Task: estimate the ML-r²SCAN+rVV10 result for LaBr4 (C2/m).
Answer: mh 3.04 m0